README: all listed values are machine-learned estimates of what the stated method would give and should not be cited as calculations or measurements. Some random noise has been added.

Q: What is the ML-HSE06 pair binding energy (neutral charge states, negative if unbound) for the Cd_Ge substitutional defect adjacent to the Ru-on-Si substitution in SiGe? A: 0.5 eV.
The ML-HSE06 pair binding energy (neutral charge states, negative if unbound) for one S atom in an interstitial position and one Ag atom in place of a host Ge atom in adjacent positions in the Ge lattice is about 1.0 eV.
Note on one Zn atom in an interstitial position attached to a vacancy whose nearest neighbours include three Bi in Ge (Fd-3m) (remark: all defects neutral): binding energy of the added interstitial with ML-HSE06 is 2.36 eV.
We consider Ge (Fd-3m) containing one W atom in an interstitial position and Br on the Ge sublattice as nearest neighbours, for which the ML-HSE06 neutral-pair binding energy is about 2.00 eV.
For a single Mg2SV defect in germanium, we find the ML-HSE06 cluster binding energy (isolated neutral vacancy and dopants minus the neutral cluster) to be about 4.8 eV.
For one Au atom in an interstitial position as a nearest neighbour of one Y atom in place of a host Si atom in Si, ML-HSE06 gives the pair binding energy (neutral charge states, negative if unbound) as about 2.6 eV.
We consider an interstitial Na atom paired with substitutional P on the Si site at nearest-neighbour distance in silicon (remark: all defects neutral), for which the ML-HSE06 binding energy is 0.70 eV.
Q: What is the ML-HSE06 total binding energy (energy released on assembling the neutral cluster from isolated neutral defects) for a vacancy whose nearest neighbours include one Zn and one Bi in Si? A: about 4.16 eV.
We report the ML-HSE06 neutral-pair binding energy (positive when the pair is more stable than its separate neutral parts) for a single F interstitial adjacent to an interstitial C atom in germanium as about 2.0 eV.
Evaluating the defect-pair binding energy for La occupying one Si site and the Zr_Ge substitutional defect side by side in SiGe (remark: all defects neutral) with ML-HSE06 gives 2.7 eV.
The ML-HSE06 prediction for the binding energy (cost of moving the two defects far apart, all species neutral) of a pair of adjacent defects in Ge comprising the Au_Ge substitutional defect and a single Na interstitial is 1.3 eV.
Next is B at an interstitial site held at a vacant site bordered by four Be in substitutional positions in germanium, where ML-HSE06 puts the interstitial binding energy (relative to the existing neutral cluster and a distant neutral interstitial, positive if bound) at 1.48 eV.
